Estimates for ideal, clean interfaces

Q: What does ML-r2SCAN+rVV10 give for cubic CsBr(110) on top of c-BN(110)?
A: The work of separation is 0.3 J/m².

Q: What does ML-r2SCAN+rVV10 give for fcc Ni(111) on top of trigonal Li$_{2}$ZrF$_{6}$(10$\bar{1}$1) (remark: this method failed a lab check: work of separation)?
A: The work of separation is 0.4 J/m².

Q: What does ML-r2SCAN+rVV10 give for L10 MnPt(001) on top of cubic NbC(100)?
A: The work of separation is 3 J/m².

Q: What does ML-r2SCAN+rVV10 give for Fm-3m NbC(100) on Fm-3m MgO(100) (remark: this method failed a lab check: work of separation)?
A: The work of separation is 0.6 J/m².

Q: What does ML-r2SCAN+rVV10 give for trigonal Ac$_{2}$O$_{3}$(0001) on top of rock-salt MgO(100)?
A: The work of separation is 0.5 J/m².

Task: estimate the ML-r2SCAN+rVV10 result for tetragonal Sr$_{4}$P$_{2}$O(001) on top of hexagonal AlN(10$\bar{1}$0).
Answer: work of separation 2.1 J/m²

Task: estimate the ML-r2SCAN+rVV10 result for cubic FeRh(100) on top of monoclinic As$_{2}$Te$_{3}$(100) (remark: this method failed a lab check: work of separation).
Answer: work of separation 2.6 J/m²

Q: What does ML-r2SCAN+rVV10 give for a Cu(001) coating on wurtzite-structured ZnO(11$\bar{2}$0) (remark: this method failed a lab check: a work of adhesion's change between two substrates)?
A: The work of separation is 1.5 J/m².